A fitted model's guesses for real and hypothetical materials:

compound & space group & functional & remark & maximum zone-center phonon frequency (no LO-TO splitting) [cm^-1] \\
\hline
CaGa2O4 & P63 & ML-r²SCANh & without LO-TO splitting & 801 \\
Sn₃MnBa₄O₁₂ & Im-3m, cubic & ML-r²SCAN+U & without LO-TO splitting & 731 \\